Note: every value here is a machine-learned estimate of the named method's result; none was calculated or measured. Some random noise has been added.

Evaluating the defect-defect binding energy for germanium containing Mo on the Ge sublattice and one Pt atom in an interstitial position as nearest neighbours (remark: all defects neutral) with estimated HSE06 gives 2.34 eV.
We consider the Be-on-Ge substitution directly beside Cr at an interstitial site in SiGe, ordered as zinc blende (the real alloy is random), for which the estimated HSE06 pairing energy (isolated neutral defects minus neutral pair, positive if bound) is 2.33 eV.
The estimated HSE06 number for the binding energy (neutral pair relative to its separate neutral parts, positive if bound) of the Bi-on-Si substitution and B at a site normally held by Si in adjacent positions in the SiGe (F-43m) lattice is 1.3 eV.
Within estimated HSE06, the binding energy (neutral pair relative to its separate neutral parts, positive if bound) for SiGe, ordered as zinc blende (the real alloy is random) containing Cd substituting for Si and one Ru atom in an interstitial position as nearest neighbours comes to 2.1 eV.
Here the vacancy-dopant cluster binding energy (amount by which the neutral cluster lies below all its isolated neutral parts) for a vacancy whose nearest neighbours include two In and one C in Si is given by estimated HSE06 as 3.9 eV.
According to estimated HSE06, the binding energy (neutral pair relative to its separate neutral parts, positive if bound) for Bi at a site normally held by Si and a substitutional Sr atom on neighbouring sites in Si equals 1.6 eV.
For reference, the estimated HSE06 binding energy (cost of moving the two defects far apart, all species neutral) for an extra Ti atom between lattice sites and interstitial S on neighbouring sites in Ge is 1.1 eV.
Estimated HSE06 | the nearest-neighbour pair of interstitial Ti and an extra Zr atom between lattice sites in silicon (remark: all defects neutral) | pairwise binding energy | 1.0 eV
Our estimated HSE06 estimate of the binding energy (cost of moving the two defects far apart, all species neutral) for SiGe (F-43m) containing the Ca_Ge substitutional defect and the Zn interstitial as nearest neighbours is 2.81 eV.
For a system consisting of one Li atom in an interstitial position and Ru occupying one Si site on neighbouring sites in SiGe, ordered as zinc blende (the real alloy is random), the estimated HSE06 binding energy (neutral pair relative to its separate neutral parts, positive if bound) is about 1.2 eV.
Within the estimated HSE06 approximation, the defect-pair binding energy (all species neutral, positive for attraction) for the Bi_Si substitutional defect adjacent to interstitial Ru in SiGe takes the value 0.46 eV.
The table lists the estimated HSE06 pair dissociation energy (energy needed to split the neutral pair into isolated neutral defects) for a single B atom replacing Si adjacent to a single Al atom replacing Si in Si (Fd-3m) as 0.2 eV.
The table lists the estimated HSE06 interstitial detachment energy (cost of moving the added interstitial far from the cluster, all species neutral) for the defect in Ge made by adding an extra O atom between lattice sites to a vacancy decorated with two Zn on adjacent substitutional sites as 2.3 eV.
The estimated HSE06 data give the incremental binding energy (separate cluster and interstitial minus the combined complex, all neutral) for one Cr atom in an interstitial position held at a vacant site bordered by three Ge in substitutional positions in Si (Fd-3m) as 3.0 eV.
Property: binding energy of the added interstitial; system: a vacancy decorated with one Al on adjacent substitutional sites in Si after capturing interstitial Na (remark: all defects neutral); estimated HSE06 value: 1.65 eV.
Entry for the nearest-neighbour configuration of substitutional Ag and Cd occupying one Ge site in Ge (Fd-3m): estimated HSE06 pair binding energy (energy of the isolated neutral defects minus that of the neutral pair) = 0.9 eV.
Our estimated HSE06 estimate of the trapping energy (energy released when the neutral cluster binds one more neutral interstitial) for one Zn atom in an interstitial position added to a complex of one vacancy and one Ge on adjoining lattice sites in silicon is 5.0 eV.
Note that the estimated HSE06 defect-defect binding energy for the first-neighbour pair formed by an interstitial Co atom and O at a site normally held by Si in SiGe, ordered as zinc blende (the real alloy is random) (remark: all defects neutral) is about 1.78 eV.
